# Properties predicted by machine learning for materials that may not exist (not simulated directly)

[ML-r2SCAN+rVV10] ZrO2(100) (P4_2/nmc) with a HfZrO4(101) (P-1) [baddeleyite (-101)] overlayer (remark: this method failed a lab check): ideal work of separation (W_sep) = 2.88 J m⁻²